Estimates, from a fitted model

# ML-estimated fundamental band gap [electronvolts]
Zn(BrO3)2: 4.9
Sn4SeI0.36Br5.64: 2.4
CdI3Na: 3.1
Sr0.96La0.04HfO3: 6.2
GaN0.89As0.11: 2.4
CsFe1.66Ti7O16: 1.6
LaMnCd2H7: 1.8
MgCd0.25Hg1.75ZnSe4 (#82): 1.4
La8As2S15: 2.4
AlSbO2F4: 5.1
Co2Sb2O7: 2.3
MgCd3Te4: 1.9
Hg0.06Mn0.94Se: 2.6
ClCs2I5Sn: 1.5
MnCeO2Br: 3.0
Al0.13Ga0.87Te2Cu: 1.4
Cs2LiScI6: 3.2
Cs3Cr2P3S12: 1.7
RbDy1.96Bi0.04Cl7: 5.4
Na0.5Rb0.5SmMo2O8: 3.7
MgAsSe3: 1.9
Ba3FeSe4I: 1.4
Pb0.2Ba0.8S: 2.5
Li2Al2SiSe6: 3.6